About these data: all values are estimated by a machine-learned model of the named method and are neither calculated nor measured. Some random noise has been added.

The surrogate HSE06 prediction for the Eb for neutral defects (positive means attraction) of interstitial Au next to interstitial Pd in diamond-cubic Ge (Fd-3m) is 1.3 eV.
For reference, the surrogate HSE06 incremental interstitial binding energy for interstitial Cr held at a vacancy whose nearest neighbours include four Be in diamond-cubic Ge (remark: all defects neutral) is about 1.38 eV.
With the surrogate r²SCAN functional, the best-site segregation energy (interface minus semiconductor interior) for one Zr atom in an interstitial position in the interfacial region of RhO2/Si(110) (remark: an idealized interface) works out to about -2.7 eV.
Checked the surrogate r²SCAN segregation energy (best interface site versus semiconductor bulk, negative values favour pile-up) for an extra N atom between lattice sites located at the Si(001)/Y2C boundary (remark: an idealized interface) and got -4.08 eV.
When the (Va<sub>Zn</sub> + Au<sub>Zn</sub>) complex in zinc blende ZnS is treated with surrogate HSE06, the pair binding energy for neutral pair from neutral constituents (positive = bound) is 0.30 eV.
Method: surrogate r2SCAN+rVV10; property: relaxed work of separation; structure: anti-CdI2-type Ta2C(0001) covered first with S at 0.38 monolayer coverage and then with In(101) (remark: this method has passed no lab check, and failed one on pairs that react); value: about 1.8 J/m2.
For Sb(0001)/rock salt-type NaCl(001) with 6.5e14 C atoms per square centimetre between film and substrate (remark: not checked against measurements), the relaxed adhesion energy (work per area to split the interface, minimized over which surface keeps the impurity) at the surrogate r²SCAN level of theory is 0.1 J/m2.
Within the surrogate r²SCAN approximation, the interfacial segregation energy for Sb on a host lattice site sitting between the Cd (hcp) film and the Si(111) surface (remark: an idealized interface) takes the value about -1.2 eV.
Note on vanadium at an interstitial site located at the Si(111)/TiPt3 boundary (remark: an idealized interface): dopant segregation energy with surrogate r²SCAN is -1.9 eV.
We report the surrogate HSE06 pairing energy (positive means attraction) for neutral pair from neutral constituents for Hf at an interstitial site neighboring a vanadium dopant on a Si site in zircon (O4SiZr) as 2.3 eV.
System: the Ag(001)/delafossite-type PtCoO2(01-12) boundary decorated with 3.5e14 atoms/cm² of C (remark: this method has passed no lab check, and failed one on pairs that react); functional: surrogate r2SCAN+rVV10; separation energy per unit area (after relaxation, impurity kept on the side that minimizes the energy): 1.92 J/m2.
For a system consisting of a single B adatom and a single Bi atom replacing S side by side in ML MoS2, the surrogate HSE06 pair binding energy (energy of the isolated neutral defects minus that of the neutral pair) is 1.7 eV.
The surrogate HSE06 total binding energy (energy released on assembling the neutral cluster from isolated neutral defects) for the dopant-decorated vacancy AsTe2V in α-Ge is 6.4 eV.
The surrogate HSE06 result for the binding energy (positive if they attract) (between neutral defects) of the (F_{i}–Ge_{Si}) defect complex in 3C-SiC (F-43m, no. 216) is 0.6 eV.
For rock salt-type ZrN(110) coated with Cu(111), with 6.8 atoms of P per square nanometre at the boundary (remark: this method has passed no lab check, and failed one on pairs that react), we find the surrogate r2SCAN+rVV10 interfacial work of separation to be 2.3 J/m2.
The surrogate r2SCAN+rVV10 result for the relaxed separation work of Sn(100) on Al2O3(0001) (corundum type) with H impurities at 4.3e14 cm⁻² between them (remark: this method failed a lab check: a work of adhesion's change between two substrates) is 0.3 J/m2.
At the surrogate r²SCAN level, the segregation energy (minimum dopant energy over interface sites minus its energy within the semiconductor) for Zn on a host lattice site at the buried interface of Sb-covered Si(110) (remark: an idealized interface) is -1.0 eV.
Using surrogate HSE06, we find that the complex binding energy for neutral pair from neutral constituents (isolated defects minus complex) for the Pd_{Si}-Ge_{Si} associate in diamond cubic Si is about -0.1 eV.
